Surrogate-model predictions

[surrogate r2SCAN+rVV10] orthorhombic GeS (001)/orthorhombic Sr2SnS4 (100): work of interfacial separation = 0.55 J m-2